Zr3PdZn2 (space group P4/mmm) by ML-r2SCAN meta-GGA → wavelength (dip in reflectance) 397 nm
Au3 Ba2 Mg1 P4 (space group P-4m2) by ML-r2SCAN meta-GGA → wavelength (dip in reflectance) 620 nm
Ag8 Ba14 Bi4 Ga1 Sn9 (space group R3m) by ML-r2SCAN+rVV10 → wavelength (dip in reflectance) 505 nm
Bi2 Ru1 Sn6 (space group P-62m) by ML-r2SCAN+rVV10 → wavelength (dip in reflectance) 507 nm